Machine-learning estimates, not calculations

When P6/mmm LaZn<sub>5</sub> (10-10) on top of Fm-3m holmium nitride (100) is calculated with ML-predicted r2SCAN+rVV10 (remark: this method failed a lab check: work of separation), the separation work is 1.67 J m⁻².

We ran ML-predicted r2SCAN+rVV10 on I4/m Ti5Se4(110) on Pnma PtGe(101) and found that its separation work is 1.5 J m⁻².

When P63/mmc TiSe(10-10) on Fm-3m ThGe(100) is calculated with ML-predicted r2SCAN+rVV10, the separation work is 0.98 J m⁻².

When Pm-3m LuMg (100) on top of P4/mmm thallium tetrafluoroaluminate (001) is calculated with ML-predicted r2SCAN+rVV10 (remark: this method failed a lab check: work of separation), the separation work is 0.97 J m⁻².

We ran ML-predicted r2SCAN+rVV10 on Pmmn TaNi<sub>3</sub> (010) on top of P2<sub>1</sub>/c Co<sub>2</sub>Al<sub>9</sub> (001) and found that its separation work is 4.73 J m⁻².

When Pa-3 palladium diantimonide (111) on top of Cmce gallium (100) is calculated with ML-predicted r2SCAN+rVV10, the separation work is 2.12 J m⁻².

When Pm-3m TmAu (100) on top of Im-3m iron (111) is calculated with ML-predicted r2SCAN+rVV10, the separation work is 3.56 J m⁻².

We ran ML-predicted r2SCAN+rVV10 on P4/mbm Nb3B2(100) on Pnma LaLuO3(001) (remark: this method failed a lab check: work of separation) and found that its separation work is 2.11 J m⁻².

We ran ML-predicted r2SCAN+rVV10 on P63/mcm Hf5Si3(10-11) on R-3m KDyS2(10-14) (remark: this method failed a lab check: work of separation) and found that its separation work is 1.45 J m⁻².

We ran ML-predicted r2SCAN+rVV10 on Be(0001) on TaN-ended TaN(11−21) (ε-TaN structure) (remark: this method has passed no lab check, and failed one on pairs that react) and found that its ideal work of separation (W<sub>sep</sub>) is 2.87 J m⁻².

We ran ML-predicted r2SCAN+rVV10 on Im-3m Cr(111) on Pm-3m Pd3Sn(111) and found that its separation work is 3.1 J m⁻².

We ran ML-predicted r2SCAN+rVV10 on P4/mcc niobium tetratelluride (111) on top of Fm-3m yttrium dodecaboride (111) and found that its separation work is 1.62 J m⁻².